Estimates, from a fitted model

# ML-estimated volume modulus [gigapascals]; ML-estimated coefficient of linear thermal expansion [10⁻⁶/K]; ML-estimated mean atomic volume [Å³]
ZrBr4 = 10.6 29.2 33.3
Gd2SiF2 = 78 14.3 18.93
Ba2S2ON2 = 38.2 19.2 22.0
LiK3(InO3)2 = 61 19.2 15.31
GaFeRu4 = 252 9.1 13.57
LaV0.05Ru4.95C17O16 = 20.7 12.1 16.79
HgGd2S4 = 71 7.7 24.7
NaAlGe2O6 = 115 7.8 10.94